Machine-learning estimates, not calculations

silicon, Ag on Si's site next to Ge on Si's site by ML-HSE06 (remark: shallow levels aren't counted) → 0/-1 level, VBM-referenced 0.79 eV
θ-Al2O3, W on Al's site next to interstitial Mn by estimated HSE06 (remark: shallow levels aren't counted) → +5/+4 level, VBM-referenced 0.91 eV
HfZrO4 [Pc], Zn on Zr's site next to a vacancy of Hf, an ordered alloy by ML-estimated HSE06 (remark: shallow levels aren't counted) → ε(-4/-6) above the valence band maximum 2.33 eV
orthorhombic Si2N2O, C_O substitutional defect next to the Re_Si substitutional defect by estimated HSE06 (remark: shallow levels aren't counted) → ε(+1/0) referenced to the valence band edge 2.53 eV